A fitted model's guesses for possibly hypothetical materials (not calculations):

Crystal; Method; Remark; Young's modulus (Y) [GPa]
lanthanum aluminum scandium oxide glass (La₀.₄₈Al₀.₂₈Sc₀.₂₄O₁.₅); ML-r2SCAN+rVV10; a learned potential made the glass; 98
W-Al-Y glass (12 at.% Al and 4 at.% Y, balance W); ML-r²SCAN; "a learned potential made the glass; the modulus is about 15% above a fully relaxed glass's"; 198
silicon aluminum strontium oxide glass (Al/(Si+Al+Sr) = 0.33, Sr/(Si+Al+Sr) = 0.18); ML-r2SCAN+rVV10; a learned potential made the glass; 74
amorphous Fe62Si15C15B8; ML-r²SCAN; "a learned potential made the glass; the modulus is about 15% above a fully relaxed glass's"; 181